# Values estimated by a neural network for possibly hypothetical materials

[ML-r2SCAN meta-GGA] GeAl4CuN6 (P21, monoclinic): Tr(κL)/3 of the isotopically pure material at 300 K (BTE, r2SCAN functional) = 29.9 W m⁻¹ K⁻¹
[ML-r2SCAN with HSE06's shift] a-Te0.5Al0.27S0.23 (remark: a learned potential made the glass; this method failed a lab check): estimated Tauc gap = 0.97 eV
[ML-r2SCAN+rVV10 with HSE06 band edges] GeSe2 (P21/c, monoclinic), Sb_Se defect, at the allowed chemical potentials that minimize its formation energy (remark: further charges may be stable): defect formation energy at mid-gap = 1.20 eV
[ML-r2SCAN with HSE06 band edges] Ce2O3 (Ia-3, cubic), F_O defect, at the allowed chemical potentials that minimize its formation energy (remark: further charges may be stable): defect formation energy at mid-gap = -0.24 eV